Approximate values from a learned model (not calculations).

## P42/mnm TaO2(110) on P63/mcm Zr5Al3C(0001)
ML-r2SCAN+rVV10 results
remark: this method failed a lab check
ideal work of separation: 2.51 J m⁻²

## R-3m As(0001) on P-3m1 La2O3(0001)
ML-r2SCAN+rVV10 results
remark: this method failed a lab check
ideal work of separation: 0.38 J m⁻²

## film of iridium oxide (101) on silica(001) [P41212]
ML-r2SCAN+rVV10 results
remark: this method failed a lab check
ideal work of separation: 2.63 J m⁻²

## film of potassium(110) on hexagonal boron nitride (0001)
ML-r2SCAN+rVV10 results
remark: this method failed a lab check
ideal work of separation: 0.16 J m⁻²

## Pm-3m NiAl(110) on Cmc21 Al4CO4(010)
ML-r2SCAN+rVV10 results
remark: this method failed a lab check
ideal work of separation: 1.05 J m⁻²

## film of copper disulfide (100) on Y2BiO2(101)
ML-r2SCAN+rVV10 results
remark: this method failed a lab check
ideal work of separation: 1.37 J m⁻²

## film of Nb3Pt(100) on bismuth ferrite (11-20)
ML-r2SCAN+rVV10 results
remark: this method failed a lab check
ideal work of separation: 3.86 J m⁻²

## film of titanium disilicide (001) [Fddd] on trigonal lanthanum oxide (0001)
ML-r2SCAN+rVV10 results
remark: this method failed a lab check
ideal work of separation: 1.40 J m⁻²

## I-42d MgGeP2(001) on P6222 NbSi2(0001)
ML-r2SCAN+rVV10 results
remark: this method failed a lab check
ideal work of separation: 2.33 J m⁻²

## F-43m InSb(110) on Pmc21 InGaN2(010) [wurtzite (10-10)], fit 2
ML-r2SCAN+rVV10 results
remark: this method failed a lab check
ideal work of separation: 1.29 J m⁻²

## film of trititanium aluminide (20-21) on hexagonal cadmium selenide (10-10)
ML-r2SCAN+rVV10 results
remark: this method failed a lab check
ideal work of separation: 1.92 J m⁻²

## Pnma Nb2C(100) on Fm-3m NbN(100)
ML-r2SCAN+rVV10 results
remark: this method failed a lab check
ideal work of separation: 3.58 J m⁻²